Surrogate-model predictions

According to ML-HSE06, C at a La site paired with an I_O substitution in hexagonal La2O3 has a fixed-charge binding energy for C_La(+1) + I_O(+3) → C_La–I_O(+4) of 1.94 eV. According to ML-estimated HSE06, a complex of substitutional titanium on the gallium sublattice and a Co_i interstitial in β-Ga2O3 in C2/m (remark: shallow levels aren't counted) has a thermodynamic charge transition level (+3/+2) from the valence band of 2.06 eV. At the surrogate HSE06 level, a complex of Ni at an interstitial site and substitutional As on the Mg site at nearest-neighbour separation in rock-salt MgO (remark: shallow levels aren't counted) shows a thermodynamic charge transition level (+2/+1) from the valence band of 3.33 eV. At the ML-HSE06 level, As on the O sublattice paired with one Si atom in place of a host Zn atom at nearest-neighbour distance in B4 ZnO (remark: shallow levels aren't counted) shows a position of the +2/+1 level above the VBM of 0.45 eV. According to ML-estimated HSE06, substitutional Ge on the Ga site directly beside the Na_Zn substitutional defect in InGaZnO4 in P2/m (an ordered alloy) (remark: shallow levels aren't counted) has a +1/0 ionization level above the VBM of 0.09 eV. According to ML-estimated r2SCAN, interstitial Sn diffusion in ZrO2 in P21/c (monoclinic, charge +2) has a migration barrier of 2.41 eV. According to ML-HSE06, the nearest-neighbour configuration of Na at a site normally held by Si and the Si monovacancy in zircon, ZrSiO4 (remark: shallow levels aren't counted) has a ε(-2/-3) − E_V of 2.95 eV. At the ML-HSE06 level, the 1NN complex of an extra Na atom between lattice sites with Y substituting for Hf in polar orthorhombic HfO2 (remark: shallow levels aren't counted) shows a E(0/-2) − E_VBM of 5.72 eV. At the ML-estimated HSE06 level, substitutional calcium on the boron sublattice paired with phosphorus substituting for boron in zinc-blende BAs (remark: shallow levels aren't counted) shows a (0/-1) level measured from the valence band maximum of 1.65 eV. According to ML-predicted HSE06, a complex of Fe on the Ti site and S on the O site in rutile TiO2 (remark: shallow levels aren't counted) has a CBM-referenced depth of ε(-1/-2) of 0.34 eV. At the ML-predicted HSE06 level, Mg occupying one Al site as a nearest neighbour of the S-on-O substitution in θ-Al2O3 in C2/m (remark: shallow levels aren't counted) shows a transition level below conduction band (0/-1) of 4.46 eV. According to ML-HSE06, interstitial O next to interstitial vanadium (V, which isn't a vacancy) in α-quartz SiO2 in P3221 (remark: shallow levels aren't counted) has a (+1/0) thermodynamic transition level above the valence band edge of 3.99 eV. At the ML-estimated HSE06 level, the F-on-N substitution paired with a single Cl atom replacing N at nearest-neighbour distance in wurtzite GaN in P63mc shows an energy released by the reaction Cl_N(+2) + F_N(0) → Cl_N–F_N(+2) of 0.76 eV. According to ML-HSE06, the nearest-neighbour configuration of Ag at a site normally held by Si and Pt at a site normally held by Si in diamond cubic Si in Fd-3m has an energy gain upon Ag_Si(0) + Pt_Si(+1) → Ag_Si–Pt_Si(+1) of 1.46 eV. According to ML-predicted HSE06, tantalum replacing a hafnium atom paired with substitutional tantalum on the hafnium sublattice in HfZrO4 in Pc (an ordered alloy) (remark: shallow levels aren't counted) has a -4/-6 level below the conduction band minimum of 0.03 eV. At the ML-HSE06 level, a complex of Na substituting for Zn and a Mn interstitial in zinc-blende ZnSe shows an energy gain upon Na_Zn(-1) + Mn_i(+1) → Na_Zn–Mn_i(0) of 0.69 eV. At the surrogate HSE06 level, niobium on the scandium site beside chlorine substituting for oxygen in cubic Sc2O3 in Ia-3 shows a binding energy (positive if they attract) (Cl_O(+1) + Nb_Sc(0) → Cl_O–Nb_Sc(+1)) of 0.48 eV. According to ML-HSE06, the nearest-neighbour pair of Si at a site normally held by O and Sc substituting for La in rhombohedral LaAlO3 has a binding energy (positive if they attract) (Sc_La(0) + Si_O(+4) → Sc_La–Si_O(+4)) of 1.16 eV. At the surrogate HSE06 level, interstitial C next to interstitial C in β-Si3N4 in P63/m shows a neutral-state association energy of 3.68 eV. According to surrogate HSE06, a nearest-neighbor pair of interstitial Li and a Be atom at an interstitial site in C in Fd-3m has a binding energy in the neutral charge state of 1.83 eV. At the estimated HSE06 level, the first-neighbour pair formed by the Ta-on-Al substitution and Si at a site normally held by Al in wurtzite AlN (remark: shallow levels aren't counted) shows a location of ε(+3/+2) above the valence band edge of 2.96 eV. According to ML-predicted HSE06, Al on the Si sublattice adjacent to one Cd atom in place of a host Si atom in Si2N2O in Cmc21 has a binding energy (attraction positive) for Al_Si(-1) + Cd_Si(-1) → Al_Si–Cd_Si(-2) of -0.4 eV. According to ML-HSE06, La at a C site paired with a Cu interstitial in 4H-SiC in P63mc has a fixed-charge binding energy (q = +3) of 0.14 eV. According to surrogate HSE06, a complex of a Ga_Ge substitution and a Ni atom at an interstitial site in rutile GeO2 has an energy released by the reaction Ga_Ge(-1) + Ni_i(+2) → Ga_Ge–Ni_i(+1) of 1.09 eV. At the ML-estimated HSE06 level, the Zr_Ti-V_O pair in tetragonal SrTiO3 in I4/mcm shows an equilibrium binding energy at mid-gap of -0.29 eV. At the ML-HSE06 level, a B atom occupying a Ga site next to Be replacing a Ga atom in zinc-blende GaSb shows a neutral binding energy of -0.08 eV. According to ML-HSE06, the Ca_In-Ca_In pair in bixbyite In2O3 in Ia-3 has a binding energy for Ca_In(0) + Ca_In(0) → Ca_In–Ca_In(0) of 0.9 eV. At the surrogate HSE06 level, an I_O substitution next to tellurium at an oxygen site in rutile SnO2 in P42/mnm shows a pair binding energy at total charge +5 of -0.49 eV. At the ML-predicted HSE06 level, substitutional sulfur on the oxygen sublattice next to tungsten at a silicon site in hafnon (HfSiO4) shows a binding energy of the complex formed via S_O(0) + W_Si(+1) → S_O–W_Si(+1) of 0.66 eV. At the ML-estimated HSE06 level, the Ga_P-Sr_In complex in zinc-blende InP in F-43m (remark: shallow levels aren't counted) shows a distance of the +3/+1 level below the conduction band of 0.98 eV. According to estimated HSE06, a single Ge atom replacing Mo immediately neighbouring W occupying one Mo site in 2H-MoS2 in P63/mmc has a binding energy, neutral complex from neutral partners of -0.19 eV. According to estimated HSE06, Mg substituting for Si paired with an extra, interstitial Ni atom in SiGe, ordered as zinc blende (the real alloy is random) has a fixed-charge binding energy (q = 0) of 0.92 eV.